Machine-learning estimates for real and hypothetical materials

[ML-r²SCAN with hybrid band edges] a-Si₀.₈Ca₀.₂O₁.₈/InSb (remark: a learned potential made the glass; this method failed a lab check): conduction-band offset (insulator minus the semiconductor) = 4.43 eV
[ML-r²SCAN] interface between largely disordered Tc₃Sr and a-ZrO₂ (remark: a learned potential made the glass): unrelaxed work of separation = 3.67 J m-2